a-Se-Te-Ge-Sb (27 at.% Te, 18 at.% Ge and 15 at.% Sb, balance Se) by ML-r2SCAN with HSE06's shift (remark: a learned potential made the glass; this method failed a lab check) => estimated band gap energy by the Tauc method 1.1 eV
a-Te-Sb-Ge (26 at.% Sb and 19 at.% Ge, balance Te) by ML-r2SCAN with HSE06's shift (remark: a learned potential made the glass; this method failed a lab check) => estimated band gap energy by the Tauc method 0.5 eV
amorphous Nb75Ti14Ta6Ba5 oxide by ML-r2SCAN with HSE06's shift (remark: a learned potential made the glass; this method failed a lab check) => estimated band gap energy by the Tauc method 4.2 eV
a-Sn-Ge (47 at.% Ge, balance Sn) by ML-r2SCAN with HSE06's shift (remark: a learned potential made the glass; this method failed a lab check) => estimated band gap energy by the Tauc method 0.3 eV